Machine-learning estimates, not calculations

With ML-r²SCAN, we obtain for diffusion of zinc-site yttrium via zinc vacancies in zinc-blende ZnS (F-43m) (q = -1) a migration barrier of 1.58 eV.
With ML-predicted r²SCAN, we obtain for indium interstitial migration in 4H-SiC (P63mc) (q = +1) a migration barrier of 2.22 eV.
With ML-estimated r²SCAN, we obtain for platinum interstitial migration in ZnO (q = +2) a migration barrier of 1.35 eV.
Calculations on nickel interstitial migration in tetragonal ZrO2 (P42/nmc) (q = +2) with ML-HSE06 yield a migration barrier of 2.28 eV.